Provenance: each value below was estimated by a machine-learned model emulating the named method, and none was calculated or measured. Some random noise has been added.

With ML-predicted r2SCAN, the work of separation (relaxed, with the impurity staying on whichever surface gives the lower energy) for Rh(111) in contact with Ti-ended Ti3SiC2(0001) across an interface containing 1.4e15 atoms/cm² of Ti (remark: not checked against measurements) is 4.1 J m⁻².
In the ML-predicted HSE06 description of the (Se_As–Al_i) defect complex in zincblende boron arsenide, the association energy for neutral defects (positive = bound) is about 0.2 eV.
For the tellurium-nickel pair (Te_O–Niᵢ) in rutile germanium oxide (P4₂/mnm), the ML-predicted HSE06 association energy (neutral defects, energy released on pairing) is 0.11 eV.
Modelling Nb(110)/LaOCl(001) with B at a coverage of 0.22 ML between film and substrate (remark: this method failed a lab check: a work of adhesion's change between two substrates) with ML-predicted r2SCAN+rVV10, one finds that the relaxed work of separation (impurity left on the energetically preferred surface) is 0.85 J m⁻².
Here the interfacial segregation energy (energy at the preferred interface site, taking the semiconductor interior as zero) for one Bi atom in place of a host Si atom at the interface of SiGe(001) with an overlayer of Pd3P (remark: an idealized interface) is given by ML-predicted r2SCAN as -1.20 eV.
What does ML-predicted HSE06 give for the binding energy for neutral defects (positive means attraction) of a nearest-neighbor Ba(Ge)–Ca(Si) pair in zinc-blende Si₀.₅Ge₀.₅ (ordered alloy)? 2.95 eV.
For the Zn(0001)-on-V-ended V3Si(111) interface carrying O at an areal density of 5.3 nm^-2 (remark: this method has passed no lab check, and failed one on pairs that react), we find the ML-predicted r2SCAN+rVV10 relaxed adhesion energy (work per area to split the interface, minimized over which surface keeps the impurity) to be 1.55 J m⁻².
For the fluorine-tungsten pair (F_O–W_i) in tetragonal strontium titanium trioxide, we find the ML-predicted HSE06 binding energy (positive if they attract) (between neutral defects) to be -0.75 eV.
With ML-predicted HSE06, the binding energy (> 0 is attractive) for neutral defects for the Sc interstitial complexed with substitutional Ca on the Be site in bromellite (beryllium oxide) is 1.3 eV.
The table lists the ML-predicted HSE06 complex binding energy (neutral defects, isolated defects minus complex) for substitutional arsenic on the oxygen site neighboring substitutional indium on the germanium site (AsO–InGe) in quartz-type GeO2 as 2.3 eV.
